Values estimated by a neural network for known or invented materials (not simulated directly).

compound; symmetry; theory; electron effective mass [m_0]
CsRbPdTeO5; P-1; ML-DFT-r2SCAN; 3.9